# ML estimates (not calculations)

ML-DFT-r2SCAN predicts that BaLaScTiO6 [R3] has a hole effective mass of 2.48 m₀.
ML-DFT-HSE06 predicts that interstitial F in Fr₂SiF₆ [Fm3̄m, No. 225] (remark: further charges may be stable) has a (0/−) charge transition level above the VBM of 3.22 eV.